# Approximate values from a learned model for materials that may not exist (not simulated directly)

compound  method  γ_int [J/m^2]
O-terminated diamond(100) contacted by NbCrN  ML-r²SCAN  -4.97
germanium(100) contacted by VRh  ML-r²SCAN  0.27
F-terminated diamond(110) contacted by molybdenum  ML-r²SCAN  -1.87
Mo2B on F-terminated diamond(110)  ML-r²SCAN  -1.85
gallium nitride (0001) contacted by gold  ML-r²SCAN  1.16
InGaAs₂(001) contacted by VAu₂  ML-r²SCAN  0.70
cadmium selenide (0001̄) contacted by CaAg  ML-r²SCAN  -2.17
β-Ga₂O₃(100) contacted by AuCu₃  ML-r²SCAN  1.61
NiB on GaSb(110)  ML-r²SCAN  0.70
Pt3Si on 6H-SiC(0001)  ML-r²SCAN  0.45
zinc oxide (0001) contacted by Sn₄As₃  ML-r²SCAN  0.88
AlGaN₂(0001̄) contacted by ScCu  ML-r²SCAN  -0.85
aluminum antimonide (001) contacted by CaAl₂  ML-r²SCAN  0.21
gallium antimonide (110) contacted by tantalum disilicide  ML-r²SCAN  1.53
Sm on AlSb(001)  ML-r²SCAN  -2.08
4H-SiC(0001̄) contacted by Hf₃Si₂  ML-r²SCAN  1.85
AuAl2 on SiGe(001)  ML-r²SCAN  1.02
gallium nitride (101̄0) contacted by TaNi₂Ga  ML-r²SCAN  1.41
Ga₂AsP(001) contacted by VAu₂  ML-r²SCAN  0.78
cadmium telluride (001) contacted by vanadium nitride  ML-r²SCAN  0.73
AlGaAs₂(001) contacted by tungsten disilicide  ML-r²SCAN  2.10
AlGaAs₂(110) contacted by tantalum carbide  ML-r²SCAN  1.28
TiSi2 on ZnSe(001)  ML-r²SCAN  0.72
CdZnTe₂(110) contacted by LaRh₂  ML-r²SCAN  -0.18
InAlAs₂(110) contacted by erbium arsenide  ML-r²SCAN  0.73
Ta2C on In2AsP(001)  ML-r²SCAN  0.88
AlGaSb₂(110) contacted by RuGa  ML-r²SCAN  0.55
ZrNi2Ga on H-terminated diamond(001)  ML-r²SCAN  1.60
PtSb on Si(001), with segregated Bi  ML-r²SCAN  0.36
AlGaN₂(0001̄) contacted by hafnium nitride  ML-r²SCAN  0.15
gallium phosphide (110) contacted by V₃Pt  ML-r²SCAN  0.81
germanium(110) contacted by Mn₅Si₃  ML-r²SCAN  2.40